According to ML-r2SCAN+rVV10, Si0.66Al0.34O0.547N0.855 glass (remark: a learned potential made the glass) has a Young's modulus of 194 GPa. According to ML-r2SCAN+rVV10, amorphous Mg79H11N10 at 2.341 g/cm³ (remark: a learned potential made the glass) has a Young's modulus of 63 GPa. According to ML-r2SCAN+rVV10, 65Ta2O5·25Y2O3·10La2O3 glass (remark: a learned potential made the glass) has a Young's modulus of 96 GPa. At the ML-r2SCAN+rVV10 level, Si52C33N15 glass (mass density 2.371 g cm⁻³) (remark: a learned potential made the glass) shows a Young's modulus of 175 GPa.